Output of a DFT surrogate for known or invented materials (not calculations):

Calculations on Fe(110) on a MgWO4(−111) (wolframite structure) substrate with ML-r2SCAN+rVV10 with HSE06 band edges yield an n-type Schottky barrier height of 0.85 eV.

With ML-r2SCAN+rVV10 with HSE06 band edges, we obtain for Sn(100) on a BaO-terminated BaTiO3(001) (cubic perovskite structure) substrate an n-type Schottky barrier height of 1.17 eV.